Neural-network predictions for known or invented materials.

amorphous SiN$_{1.128}$ (ρ = 2.550 g/cm³) by ML-r2SCAN+rVV10 (remark: a learned potential made the glass) → elastic modulus (E) 205 GPa